Task: estimate the ML-r2SCAN shifted to the HSE06 gap result for monoclinic Ca2PdIrO6 [C2/m].
Answer: birefringence in the long-wavelength limit 0.54

Q: What does ML-r2SCAN shifted to the HSE06 gap give for RbIn5Se8 [C2/m]?
A: The birefringence in the long-wavelength limit is 0.088.